Estimates, from a fitted model

# ML-estimated C11 [GPa]; ML-estimated fusion temperature [K]
Cs3Sb1.03Bi0.97Cl9: 26.8 887
CaGeF4: 90 763
SrAg7Hg3I15: 20.2 596
Mg0.1Nb0.9PbO3: 165 1380
YTi2B2C: 364 2341
CrIn2: 92 972
CaNiS2: 90 1478
Mn3Ho2(SiO4)3: 219 1724
Im-3m Nb0.11Mo0.89: 454 2700
InP9N16: 258 1449
V2Mo5Si: 433 2369
Ti3Si: 214 1998
Mg0.43Zn0.57O: 207 2141
Fe0.9Mn0.1: 206 1632
Al0.42Sc0.58N: 389 2379
EuBiO3: 183 1710